Predictions of a model fitted to DFT for real and hypothetical materials (not simulated directly).

Within ML-r2SCAN+U and HSE06, NiTePtO5 in P1 is found to have an electronic permittivity of 5.25. Within ML-r²SCAN, As2S2O9 in Cc is found to have an electronic permittivity of 3.06. Zn2Ge2AsP3 in C2 was studied in ML-r²SCAN, where its electronic permittivity equals 11.1. SrLi14Ca3SnTe12 in Cm was studied in ML-r2SCANh, where its electronic permittivity equals 5.58.